# Machine-learning estimates (not first-principles results)

formula & space group & system & theory & remark & result \\
\hline
Cu2V2Te3 & P42/mbc & neutral Te vacancy, Te-rich & ML-r2SCANh & - & defect formation energy 2.73 eV \\
crystalline Pt$_{3}$Ni/HfO$_{2}$ & - & - & ML-r²SCAN & a learned potential made the glass; this method failed a lab check & effective work function 5.19 eV \\
Sr$_{2}$PoF$_{8}$ & Imm2 & - & ML-r²SCAN & - & effective mass of holes 4.6 m0 \\
Ga3InP4 & I-42m & - & ML-r²SCAN & - & static dielectric constant 11.8 \\
GaWTa$_{4}$ & C2/m & - & ML-r²SCAN & - & plasma energy 3.95 eV \\
amorphous Te$_{0.83}$Si$_{0.13}$Ga$_{0.04}$ & - & - & ML-r2SCAN+rVV10 & a learned potential made the glass & energy of formation 0.04 eV per atom \\
I4/mmm Pt2Si(100) on F-43m ZnS(110) & - & - & ML-r2SCAN+rVV10 & this method failed a lab check & ideal work of separation 1.06 J/m^2 \\
Ba$_{3}$Si$_{2}$Ge$_{3}$Te$_{10}$ & Fmm2 & - & ML-r2SCAN+rVV10 & - & elastic shear modulus 14.0 GPa \\
ZrTh$_{3}$Li$_{8}$Te$_{12}$ & P2$_{1}$3 & - & ML-r2SCAN+rVV10 & - & direction-averaged phonon thermal conductivity of the isotopically pure crystal at 300 K from the Boltzmann transport equation with r2SCAN 0.81 W/m·K \\
FeYLiH$_{6}$ & F$\bar{4}$3m & - & ML-HSE06 & - & electronic dielectric constant 4.52 \\
cubic C(100) on top of orthorhombic SrNbO$_{3}$(010) & - & - & ML-r2SCAN+rVV10 & this method failed a lab check & ideal work of separation 3.71 J/m^2 \\
WRh3 on GaP(110) & - & - & ML-r²SCAN & - & interface energy 0.53 J/m^2 \\
Ba0.5Sr0.5Zr0.5Hf0.5O3/LaAl0.25Sc0.75O3 on LaScO3(001) & - & - & an ML model of a dielectric-dependent hybrid with spin–orbit coupling & this method failed a lab check & valence band offset ΔE$_{v}$ (positive if lower in the second layer) -0.52 eV \\
Hf$_{2}$KTe$_{6}$ & Amm2 & - & ML-r2SCAN+rVV10 & - & predicted band gap E$_{g}$ 0.00 eV \\
tetragonal SrHCl(001) on top of tetragonal Nb$_{5}$Si$_{3}$(110) & - & - & ML-r2SCAN+rVV10 & this method failed a lab check & ideal work of separation 0.84 J/m^2 \\
Y$_{15}$Ti$_{4}$Mg$_{5}$AsLa$_{15}$ (001) surface & P4/mmm & - & ML-r2SCAN+rVV10 & - & γ$_{surf}$ 0.90 J/m^2 \\
CuAl on H-terminated diamond(111) & - & - & ML-r2SCAN with HSE06 band edges & this method failed a lab check & E$_{c}$ − E$_{F}$ at the interface 4.83 eV \\
Cd3ZnTe4 & Pmn21 & interstitial H & an ML model of the study of a defect (r2SCAN+rVV10, against HSE06's band edges) & further charges may be stable & ΔE$_{f}$ of the defect at midgap under optimal growth conditions for its formation 2.03 eV \\
In0.125Ga0.875As/In0.375Al0.625As0.75P0.25 on GaAs(110) & - & - & ML-HSE06 with spin–orbit coupling & this method failed a lab check & valence band offset ΔE$_{v}$ (positive if lower in the second layer) 0.36 eV \\
PtSn$_{2}$/AlSb(001) interface & - & - & ML-r²SCAN & - & interface energy 0.40 J/m^2 \\
Ti$_{2}$ZrHfO$_{8}$ & I$\bar{4}$m2 & - & ML-r²SCAN & without LO-TO splitting & top zone-centre optical mode 849 cm-1 \\
Ta$_{5}$Si$_{3}$/GaAs(110) interface & - & - & ML-r²SCAN & - & interface energy 1.45 J/m^2 \\
bilayer MnAs2Se4 & - & - & ML-r2SCAN+rVV10 & this method failed a lab check & W$_{sep}$ 0.307 J/m^2 \\
Cr$_{2}$ScSr$_{2}$AsS$_{12}$ & I4$_{1}$/a & vacancy-mediated Sr self-diffusion, ion charge: 2, path: the easiest & ML-HSE06 on a learned potential's paths & - & barrier height for migration 1.16 eV \\